C6H6LaNO8S (P-1) / ML-r²SCAN / electronic permittivity: 2.98
CsSi$_{3}$As$_{3}$ (Pnma) / ML-r²SCAN / electronic permittivity by r2SCAN: 7.66
ZnBeSe2 (Pna21) / ML-HSE06 / electronic permittivity: 5.80
SnHf$_{6}$O$_{13}$ (P-1) / ML-HSE06, on the structure from r2SCAN / electronic permittivity in HSE06: 4.49
Mg$_{6}$Sb$_{3}$N (P-1) / ML-r²SCAN / electronic permittivity: 10.9
Ba2Cu2ThS5 (C2/m) / ML-r²SCAN / electronic permittivity: 6.30
ordered Ba$_{0.5}$Sr$_{0.5}$O$_{2}$ (P-1) / ML-r²SCAN / electronic permittivity: 3.26
Bi$_{2}$CaO$_{4}$ (R-3m) / ML-r2SCAN and r2SCAN+rVV10 / electronic permittivity: 4.54
Ca2FeTc7O16 (P-1) / ML-HSE06 / electronic permittivity: 6.90
Cu$_{2}$SrSiSe$_{4}$ (C222$_{1}$) / ML-r²SCAN / electronic permittivity: 7.04
TlMg$_{2}$RbB$_{2}$O$_{6}$ (C2/c) / ML-HSE06 / electronic permittivity: 2.78
Be$_{3}$ScHo$_{3}$Cs$_{3}$F$_{21}$ (P2$_{1}$/m) / ML-HSE06 / electronic permittivity: 2.12
Mg3V2O5 (R-3m) / ML-r2SCAN+U and HSE06 / electronic permittivity: 3.92
CdGaSbTe (R3m) / ML-HSE06 / electronic permittivity: 10.8
CaAlGeH (P3m1) / ML-HSE06 / electronic permittivity: 11.4
Sr$_{2}$V$_{2}$GeMoO$_{12}$ (P-42$_{1}$m) / ML-r²SCAN / electronic permittivity by r2SCAN: 3.80
PbInYS$_{4}$ (I-4) / ML-r²SCAN / electronic permittivity by r2SCAN: 7.45
MnMg$_{2}$SrSe$_{4}$ (P-1) / ML-HSE06, on the structure from r2SCAN+rVV10 / electronic permittivity in HSE06: 5.55
AlBa$_{3}$N$_{3}$ (P6$_{3}$/m) / ML-HSE06 / electronic permittivity: 5.80
B-type Tb$_{2}$Si$_{2}$O$_{7}$ / ML-r²SCAN / electronic permittivity: 3.34
HgCsS (Cmmm) / ML-r²SCAN / electronic permittivity: 4.47
SrCaZnP2 (Cmc21) / ML-r2SCAN and r2SCAN+rVV10 / electronic permittivity: 8.3
PbAlCuS$_{4}$ (I-4) / ML-r2SCANh / electronic permittivity: 7.59
BiCuCd$_{2}$Al$_{2}$Ba$_{2}$Se$_{9}$ (R3) / ML-HSE06 / electronic permittivity: 6.40